Estimates for ideal, clean interfaces

According to ML-predicted r²SCAN+rVV10, B2 TlCl(110) with a hexagonal Hf₅Si₃(101̄0) overlayer (remark: this method failed a lab check: work of separation) has a work of interfacial separation of 1.7 J/m2.
At the ML-predicted r²SCAN+rVV10 level, Fm-3m HfN(100) on C2/m ZnV2O6(201) (remark: this method failed a lab check: work of separation) shows a work of interfacial separation of 2.7 J/m2.
At the ML-predicted r²SCAN+rVV10 level, MgCu2-type YPt₂(100) with a body-centered cubic Na(100) overlayer shows a work of interfacial separation of 1.3 J/m2.
According to ML-predicted r²SCAN+rVV10, tetragonal SrMoO₄(001) with an orthorhombic GdScO₃(100) overlayer has a work of interfacial separation of 1.2 J/m2.
According to ML-predicted r²SCAN+rVV10, I4/mmm VNi3(112) on P212121 As2O5(110) (remark: this method failed a lab check: work of separation) has a work of interfacial separation of 2.2 J/m2.
At the ML-predicted r²SCAN+rVV10 level, Pnma Co2Si(101) on P6/mmm LaGa2(0001) shows a work of interfacial separation of 3.2 J/m2.
According to ML-predicted r²SCAN+rVV10, cubic LaMg₂(110) with an AlB2-type ThNi₂(0001) overlayer has a work of interfacial separation of 3.3 J/m2.
According to ML-predicted r²SCAN+rVV10, tetragonal MnO₂(110) with a hexagonal Zr(0001) overlayer (remark: this method failed a lab check: work of separation) has a work of interfacial separation of 4.6 J/m2.